Predictions of a model fitted to DFT for known or invented materials (not first-principles results)

ML-r2SCAN+rVV10 gives ZnNa2TeS in P3m1, trigonal an estimated smallest direct gap including spin–orbit coupling (SOC) of 1.7 eV. ML-r2SCAN+rVV10 gives AlBi2Se4I in C2/m, monoclinic an estimated smallest direct gap including spin–orbit coupling (SOC) of 1.2 eV. ML-HSE06 predicts that C6I2F4 in P21/c has an estimated smallest direct gap including spin–orbit coupling (SOC) of 4.1 eV. ML-HSE06 gives Ba3OTe2 in C2/c, monoclinic an estimated smallest direct gap including spin–orbit coupling (SOC) of 2.7 eV. ML-r2SCAN predicts that Al2CaSr2P4 in C2/m, monoclinic has an estimated smallest direct gap including spin–orbit coupling (SOC) of 0.8 eV. ML-HSE06 gives IrNaCs2Br6 in Fm-3m, cubic an estimated smallest direct gap including spin–orbit coupling (SOC) of 2.6 eV. ML-HSE06 gives Ge4SeI6 in Imm2, orthorhombic an estimated smallest direct gap including spin–orbit coupling (SOC) of 1.7 eV. ML-HSE06 predicts that K4FrCl5 in Immm, orthorhombic has an estimated smallest direct gap including spin–orbit coupling (SOC) of 5.9 eV. ML-r2SCAN+rVV10 gives Bi2Ra5Se2S6 in P-1, triclinic an estimated smallest direct gap including spin–orbit coupling (SOC) of 1.5 eV. ML-r2SCAN gives HfMgF6 in R-3, rhombohedral an estimated smallest direct gap including spin–orbit coupling (SOC) of 8.0 eV. ML-HSE06 gives TlAg2K3Cl6 in C2/m, monoclinic an estimated smallest direct gap including spin–orbit coupling (SOC) of 4.2 eV. ML-HSE06 gives Ga3TlCs2 in P42/m, tetragonal an estimated smallest direct gap including spin–orbit coupling (SOC) of 1.0 eV.